Machine-learning estimates, not calculations

| crystal | theory | separation work [J/m²] |
|---|---|---|
| monoclinic Zn3Mo2O9(101) grown on monoclinic SrSiO3(10-1) | surrogate r²SCAN+rVV10 | 0.85 |
| CsCl-type NdZn(111) grown on tetragonal FePt(001) | surrogate r²SCAN+rVV10 | 3.73 |
| Pnnm CaBr2(110) on R-3m CsICl2(11-20) | surrogate r²SCAN+rVV10 | 0.32 |
| Pm-3m ScPt3(111) on Fm-3m NdS(100) | surrogate r²SCAN+rVV10 | 2.26 |